Estimated by a model fitted to DFT

## tetragonal V3B2(100) deposited on δ-Ni2Si(001)
surrogate r2SCAN+rVV10 results
ideal work of separation (W_sep): 5.1 J m-2

## M'-GdTaO4(001) deposited on rhombohedral LaAlO3(01-12)
surrogate r2SCAN+rVV10 results
ideal work of separation (W_sep): 2 J m-2

## bcc V(111) deposited on hexagonal Dy(10-10)
surrogate r2SCAN+rVV10 results
ideal work of separation (W_sep): 3.2 J m-2

## I4/m Nb5Se4(110) on R-3m NaInSe2(11-20)
surrogate r2SCAN+rVV10 results
remark: this method failed a lab check: work of separation
ideal work of separation (W_sep): 0.9 J m-2

## cubic BaMoO3(110) deposited on cubic ZrRh3(111)
surrogate r2SCAN+rVV10 results
ideal work of separation (W_sep): 2 J m-2

## hexagonal MnAs(10-10) deposited on monoclinic Ni3Sn4(20-1)
surrogate r2SCAN+rVV10 results
ideal work of separation (W_sep): 1.7 J m-2

## hexagonal CaAgAs(10-10) deposited on tetragonal PrOBr(001)
surrogate r2SCAN+rVV10 results
ideal work of separation (W_sep): 0.5 J m-2

## Ce(001) on ZnO(11−20) (wurtzite structure)
surrogate r2SCAN+rVV10 results
remark: this method failed a lab check: a work of adhesion's change between two substrates
separation work: 2.4 J m-2

## C2/m NbTe2(20-1) on Fm-3m Cu(110)
surrogate r2SCAN+rVV10 results
ideal work of separation (W_sep): 1.3 J m-2

## hexagonal NbB2(10-11) deposited on B2 TiRe(111)
surrogate r2SCAN+rVV10 results
ideal work of separation (W_sep): 4.2 J m-2

## C15 YNi2(100) deposited on rhombohedral Ni3S2(10-11)
surrogate r2SCAN+rVV10 results
ideal work of separation (W_sep): 2.5 J m-2

## hexagonal Hf(0001) deposited on tetragonal MnIr(110)
surrogate r2SCAN+rVV10 results
ideal work of separation (W_sep): 4.9 J m-2

## tetragonal CuAu(101) deposited on hexagonal Ru(10-10)
surrogate r2SCAN+rVV10 results
ideal work of separation (W_sep): 3.7 J m-2

## Fm-3m Cu(110) on I41/amd GdVO4(110)
surrogate r2SCAN+rVV10 results
remark: this method failed a lab check: work of separation
ideal work of separation (W_sep): 1 J m-2

## Pm-3m CsPbCl3(100) on P21/m Bi2In4S9(100)
surrogate r2SCAN+rVV10 results
ideal work of separation (W_sep): 0.3 J m-2

## body-centered tetragonal In(001) deposited on cubic SrHg(110)
surrogate r2SCAN+rVV10 results
ideal work of separation (W_sep): 1.4 J m-2